1. B2CrO10Sb5 (space group Pmc21): ML-r2SCAN+U estimated Eg 1.32 eV
2. MoSSe monolayer (S side down) in contact with Ir(110): ML-r2SCAN+rVV10 with HSE06 band edges (remark: this method failed a lab check) ΦBn 0.74 eV